# Estimates from a network trained on simulations for real and hypothetical materials (not simulated directly)

We ran ML-r²SCAN on Mg₃TiSb₃O₁₃ [No. 26] and found that its modulus of rigidity (G) is 78 GPa.
When Ir2MnAl [Fm-3m] is calculated with ML-r²SCAN, the modulus of rigidity (G) is 112 GPa.
When ordered Hg₀.₂₅Cd₀.₅Zn₀.₂₅S [No. 121] is calculated with ML-r²SCAN+rVV10, the modulus of rigidity (G) is 19 GPa.
When CsK7GdLuTa2O12 [C2/c] is calculated with ML-r²SCAN+rVV10, the modulus of rigidity (G) is 40 GPa.
When Mn₆RuGaN₂ [No. 225] is calculated with ML-r²SCAN, the modulus of rigidity (G) is 85 GPa.
When NaCd₄As₃ [No. 166] is calculated with ML-r²SCAN, the modulus of rigidity (G) is 21 GPa.
We ran ML-r²SCAN on Mg3GaSi6As9 [P4332] and found that its modulus of rigidity (G) is 26 GPa.
We ran ML-r²SCAN on Th17HfZr7Al15C32 [Cm] and found that its modulus of rigidity (G) is 102 GPa.
We ran ML-r²SCAN on ordered Sn₀.₅Ge₀.₅F₃ [No. 225] and found that its modulus of rigidity (G) is 16 GPa.
When Ta₁₂S₇ [No. 13] is calculated with ML-r²SCAN, the modulus of rigidity (G) is 64 GPa.
We ran ML-r²SCAN+rVV10 on NaGeHgSbTe [No. 156] and found that its modulus of rigidity (G) is 16 GPa.
We ran ML-r²SCAN on MgZrPd₆ [No. 123] and found that its modulus of rigidity (G) is 60 GPa.
We ran ML-r²SCAN on Cs₂Sc₂HgPt₆Rh [No. 63] and found that its modulus of rigidity (G) is 22 GPa.
When ordered Mg₀.₂₅Cd₀.₅Zn₀.₂₅O [No. 121] is calculated with ML-r²SCAN+rVV10, the modulus of rigidity (G) is 26 GPa.
We ran ML-r²SCAN+U+rVV10 on RaPtS₂ [No. 63] and found that its modulus of rigidity (G) is 19 GPa.
We ran ML-r²SCAN on MgTi₃Zn₄Ag₈ [No. 127] and found that its modulus of rigidity (G) is 34 GPa.
We ran ML-r²SCAN on Mg₂In₃ [No. 166] and found that its modulus of rigidity (G) is 14 GPa.
When MnPd₃ [No. 221] is calculated with ML-r²SCAN, the modulus of rigidity (G) is 56 GPa.
When BaLaRh2Sb2 [P-3m1] is calculated with ML-r²SCAN+rVV10, the modulus of rigidity (G) is 26 GPa.
When Sr₄Be₄Ge₁₉ [No. 160] is calculated with ML-r²SCAN, the modulus of rigidity (G) is 51 GPa.
When La₂CoPt₃As₄ [No. 115] is calculated with ML-r²SCAN, the modulus of rigidity (G) is 48 GPa.
When BaCuZn₆ [No. 123] is calculated with ML-r²SCAN, the modulus of rigidity (G) is 21 GPa.
When Cu4Ni2SF7 [Pbam] is calculated with ML-r²SCAN, the modulus of rigidity (G) is 22 GPa.
We ran ML-r²SCAN on Zn₅Ga₁₀Ag₃Pt₁₂ [No. 58] and found that its modulus of rigidity (G) is 46 GPa.
When NiCoSnO₅ [No. 2] is calculated with ML-r²SCAN+U, the modulus of rigidity (G) is 80 GPa.
We ran ML-r²SCAN+rVV10 on Mn5HgSbAs4 [P42/mnm] and found that its modulus of rigidity (G) is 24 GPa.
When SrCu₈P₄ [No. 87] is calculated with ML-r²SCAN, the modulus of rigidity (G) is 38 GPa.
When Cs12AlCd3P7 [R-3m] is calculated with ML-r²SCAN+rVV10, the modulus of rigidity (G) is 7 GPa.
We ran ML-r²SCAN+U on NiZn3O4 [Pmna] and found that its modulus of rigidity (G) is 51 GPa.
When Sc₄Mg [No. 139] is calculated with ML-r²SCAN+rVV10, the modulus of rigidity (G) is 32 GPa.
We ran ML-r²SCAN on MnSn₃O₈ [No. 10] and found that its modulus of rigidity (G) is 104 GPa.
When Zn₂Ni₃TeO₈ [No. 13] is calculated with ML-r²SCAN+U, the modulus of rigidity (G) is 63 GPa.